Values estimated by a neural network for possibly hypothetical materials (not first-principles results).

1. monoclinic Sc₅GeS₅ [#12]: ML-r2SCAN+rVV10 modulus of rigidity (G) 58 GPa
2. Ni(001) on HfSi(111) (FeB structure): ML-r2SCAN+rVV10 (remark: this method failed a lab check) interfacial work of separation 4.32 J/m²
3. rhombohedral bismuth sulphide [#166], S vacancy diffusion, ion charge: -2, path: the easiest: ML-HSE06 on a learned potential's paths migration barrier 0.99 eV
4. Li2Mg3GeTe3Se3 [P1]: ML-r2SCAN meta-GGA bulk modulus K 31.9 GPa
5. orthorhombic niobium zinc carbide (Nb₃ZnC) [#63], (130)-oriented surface: an ML model of the study of adsorption in HSE06 (starting from r2SCAN's structures) fluorine adsorption energy calculated with the HSE06 hybrid functional -2.21 eV
6. Au alloyed with As (T = 550 K): ML-r2SCAN meta-GGA Gibbs free energy of grain boundary segregation -0.39 eV
7. NbSi3 on amorphous HfO2: ML-r2SCAN meta-GGA (remark: a learned potential made the glass; this method failed a lab check) effective work function of the metal on the dielectric 3.83 eV
8. a-Ti₂₄.₂B₁₆.₈O₂₉.₅N₂₉.₅: ML-r2SCAN+rVV10 (remark: a learned potential made the glass) modulus of elasticity in tension 134 GPa
9. tetragonal Tl₂TeCl₄ [#123]: ML-HSEsol electronic part of the relative permittivity (ε_el) 4.38
10. orthorhombic calcium cadmium arsenide (Ca₂CdAs₂) [#36]: ML-HSE06 hybrid DFT electronic part of the relative permittivity (ε_el) 8.9
11. Zr4VSe8 [C2/m]: ML-HSE06 hybrid DFT predicted band gap 0.00 eV
12. Tl(0001) coating on CrB-structured TaB(111): ML-r2SCAN+rVV10 (remark: this method failed a lab check) interfacial work of separation 1.68 J/m²
13. (010)-oriented orthorhombic intermetallic YPdPt₂ surface [#63]: an ML model of the study of adsorption in HSE06 (starting from r2SCAN's structures) hydrogen adsorption energy calculated with the HSE06 hybrid functional -0.73 eV
14. La4Al2Ga6Si2Sn9Ru3 [Pm]: ML-r2SCAN meta-GGA predicted band gap 0.00 eV
15. (100)-oriented monoclinic Zn₄Al₂SbAsSe₄ surface [#5]: ML-r2SCAN meta-GGA ionization energy 5.42 eV
16. BaSi2O2N2 [Pbcn], P on Si's site: ML-r2SCAN with HSE06 band edges (remark: further charges may be stable) (1+/0) donor level above the valence band 4.36 eV
17. Ta2Ti6Nb9Ni [P4/mmm]: ML-r2SCAN meta-GGA modulus of rigidity (G) 34.2 GPa
18. LaY2Tl3Te3S6 [Cc]: ML-r2SCAN meta-GGA (remark: without LO-TO splitting) highest phonon wavenumber at q = 0 (without LO–TO splitting) 309 cm⁻¹
19. Au(001) on LiGaO2(010) (β-NaFeO2 structure): ML-r2SCAN+rVV10 (remark: this method failed a lab check) interfacial work of separation 0.96 J/m²
20. orthorhombic cesium potassium magnesium fluoride (CsK₃Mg₄F₁₂) [#63]: ML-r2SCAN+rVV10 predicted band gap 7.58 eV
21. orthorhombic silver zinc titanium sulfide (Ag₂ZnTiS₄) [#31], (010)-oriented surface: ML-r2SCAN+rVV10 ionization energy 6.01 eV
22. amorphous Si71Al17Ta7Ti5 oxide: an ML model of a learned potential ρ_mass 2.61 g/cm^3
23. Ta6V3Fe3C2 [I4mm], (310) surface: ML-r2SCAN meta-GGA r²SCAN ΔE_ads(H) -1.20 eV
24. In₀.₀₆₂₅Ga₀.₉₃₇₅As₀.₁₂₅Sb₀.₈₇₅–AlAs₁₋ₓSbₓ (x = 0.8125) heterointerface (substrate: Zn₀.₁₂₅Cd₀.₈₇₅Se(001)): ML-HSE06+SOC (remark: this method failed a lab check) valence band offset ΔE_v (positive if lower in AlAs₀.₁₈₇₅Sb₀.₈₁₂₅) 0.52 eV